Estimates from a network trained on simulations for real and hypothetical materials.

## LiInTeSe [Cc]
ML-r2SCAN+rVV10 results
electron band mass: 0.241 m_0